Calculated results with some random noise added

{"compound": "HfO2", "space_group": "Pca21", "system": "C on O's site next to F on O's site", "method": "approximate HSE06", "pairing energy for (C_O-F_O) (q = -1) formed from C_O (q = -2) + F_O (q = +1) (positive means attraction) [eV]": 0.4}
{"compound": "alpha-quartz O2Si", "system": "Ga_Si–Ga_Si center", "method": "approximate HSE06", "pairing energy for neutral defects (positive means attraction) [eV]": 0.74}
{"compound": "hexagonal GaN", "system": "As_N–V_N center", "method": "approximate HSE06", "pairing energy for (As_N-V_N) (q = -1) formed from As_N (q = 0) + V_N (q = -1) (positive means attraction) [eV]": 0.93}